Machine-learning estimates, not calculations

Formula; Case; Functional; Remark; Position of the 0/-1 level above the VBM [eV]
zinc-blende SiGe; substitutional Mg on the Ge sublattice next to a N_i interstitial, an ordered alloy; ML-predicted HSE06; shallow levels aren't counted; 0.33